Estimated by a model fitted to DFT

formula, space group, case, functional, remark, result
rock-salt TaC, -, Y_C with a neighbouring V_C, estimated r2SCAN, -, migration enthalpy 4.57 eV
hafnon (HfSiO4), -, complex of a C_i interstitial and interstitial H, ML-predicted HSE06, -, pair binding energy for a Fermi level at mid-gap 1.18 eV
zincblende CdTe, "F-43m, no. 216", substitutional Si impurity at the Te site adjacent to vanadium in an interstitial position, surrogate HSE06, -, binding energy (positive if they attract) (Si_Te(-2) + vanadium_i(+1) → Si_Te–vanadium_i(-1)) 1.07 eV
β-Si3N4, -, Sc substituting for Si in the first coordination shell of an extra Be atom between lattice sites, ML-estimated HSE06, -, "binding energy, neutral complex from neutral partners 3.63 eV"
zinc-blende BAs, -, mobile interstitial Ni carrying total charge +2, ML-predicted HSE06, -, hopping barrier for long-range diffusion 1.77 eV
monoclinic HfO2, P21/c, Br on O's site next to Lu on Hf's site, surrogate HSE06, shallow levels aren't counted, 0/-1 level below the conduction band minimum 0.33 eV
tetragonal SrTiO3, I4/mcm, Fe_Ti-Mg_Ti complex, ML-HSE06, -, "energy lowering upon pairing, Fe_Ti(-2) + Mg_Ti(-2) → Fe_Ti–Mg_Ti(-4) -0.29 eV"
bixbyite In2O3, -, Ti on In's site next to interstitial C, surrogate HSE06, -, E_B (neutral) 0.64 eV
CaF2, -, "Al(i) [-1], fluorite-type", ML-r2SCAN, -, migration barrier 0.89 eV
"In0.5Ga0.5As, with In and Ga in alternate (001) planes (the real alloy is mostly random)", -, nearest-neighbor pair of tantalum replacing an indium atom and an Al_In substitution, surrogate HSE06, shallow levels aren't counted, transition level above valence band (+2/+1) 0.34 eV
h-BN, -, vacant N site directly beside interstitial Cl, ML-estimated HSE06, -, binding energy evaluated at mid-gap 3.02 eV
HfZrO4, Pc, "1NN complex of a vacancy left by a missing Hf atom with the Sr-on-Hf substitution, an ordered alloy", estimated HSE06, shallow levels aren't counted, 0/-2 thermodynamic level (from VBM) 1.5 eV